Machine-learning estimates, not calculations

Formula	Method	Interfacial work of separation [J/m2]
V₆Si₅(010) covered by tetragonal MoO₂(101)	estimated r2SCAN+rVV10	2.71
LuPd(100) covered by Al(100)	estimated r2SCAN+rVV10	2.99
Pm-3m ScAl3(110) on Pm-3m NiAl(110)	estimated r2SCAN+rVV10	3.15
MnPd(110) covered by Ru₄Si₃(001)	estimated r2SCAN+rVV10	3.41